Output of a DFT surrogate for known or invented materials.

ML-HSE06 on a learned potential's paths run on Cu2 O4 Sr1 in I4_1/a, O vacancy (V_{O}) diffusion, ion charge: -2, path: the easiest finished: migration barrier = 1.29 eV
ML-r²SCAN on a learned potential's paths run on Ce1 Ga3 Pd1 in I4mm, Ga vacancy (V_{Ga}) diffusion, path: the easiest finished: migration barrier = 0.41 eV
ML-r²SCAN on a learned potential's paths run on GaAlP2 in P-4m2, Al migration by the interstitial mechanism, charge: 3, path: the easiest finished: migration barrier = 1.27 eV
ML-r²SCAN+rVV10 on a learned potential's paths run on Ca3 La11 Pb6 Rh3 in P3m1, La vacancy (V_{La}) diffusion, path: the easiest finished: migration barrier = 0.85 eV
ML-HSE06 on a learned potential's paths run on silicon(IV) oxide in P-3m1, O vacancy (V_{O}) diffusion, ion charge: -2, path: the easiest finished: migration barrier = 1.19 eV
ML-r²SCAN on a learned potential's paths run on Li2 O3 Se1 in P2_1/c, Li vacancy (V_{Li}) diffusion, ion charge: 1, path: the easiest finished: migration barrier = 0.53 eV
ML-HSE06 on a learned potential's paths run on Hf1 O3 Zn1 in Pnma, O vacancy (V_{O}) diffusion, ion charge: -2, path: the easiest finished: migration barrier = 0.69 eV
ML-HSE06 on a learned potential's paths run on zinc telluride, Te vacancy (V_{Te}) diffusion, ion charge: -2, path: the easiest finished: migration barrier = 1.82 eV